Machine-learning estimates, not calculations

Within surrogate r²SCAN+rVV10, an orthorhombic Y3Ge4 (001)/rhombohedral LaCuO3 (10-14) junction is found to have a work of separation of 3.37 J/m².